Surrogate-model predictions

Compound & Theory & Remark & Work of separation [J/m²] \\
\hline
tetragonal FePt(100)/cubic PbTiO$_3$(110) interface & ML-r²SCAN+rVV10 & this method failed a lab check: work of separation & 1.75 \\
cubic VH$_2$(111)/chalcopyrite AgAlTe$_2$(101) interface & ML-r²SCAN+rVV10 & this method failed a lab check: work of separation & 0.63 \\
I4/mmm NbPd3(101) on P312 SrGeTeO6(11-22) & ML-r²SCAN+rVV10 & this method failed a lab check: work of separation & 4.2 \\
cubic ScB$_{12}$(110)/cubic BaSnO$_3$(110) interface & ML-r²SCAN+rVV10 & this method failed a lab check: work of separation & 3.21 \\
hexagonal Ti$_2$InN(0001)/orthorhombic ZrTe$_5$(010) interface & ML-r²SCAN+rVV10 & - & 2.23 \\
trigonal Ti$_2$O(0001)/bcc Na(100) interface & ML-r²SCAN+rVV10 & - & 1.27 \\
cubic LaH$_2$(111)/tetragonal CdGeAs$_2$(110) interface & ML-r²SCAN+rVV10 & this method failed a lab check: work of separation & 1.67 \\
tetragonal Mo$_5$Ge$_3$(110)/hexagonal Pm(0001) interface & ML-r²SCAN+rVV10 & - & 3.11 \\
P4/mmm MnPt(001) on Fd-3m Si(110) & ML-r²SCAN+rVV10 & this method failed a lab check: work of separation & 3.52 \\
P63/mmc Ti2AlN(0001) on Fd-3m MgCu2(100) & ML-r²SCAN+rVV10 & - & 3.7 \\
fcc Au(110)/cubic SrF$_2$(110) interface & ML-r²SCAN+rVV10 & this method failed a lab check: work of separation & 0.65 \\
K(110)/BiOCl(001) & ML-r²SCAN+rVV10 & this method failed a lab check: a work of adhesion's change between two substrates & 0.72 \\